Estimates for ideal, clean interfaces

ML-estimated r²SCAN+rVV10 run on cubic YSb (100) grown on monoclinic SrAl4O7 (001) (remark: this method failed a lab check: work of separation) finished: work per unit area to separate the interface into two free surfaces = 1.05 J/m^2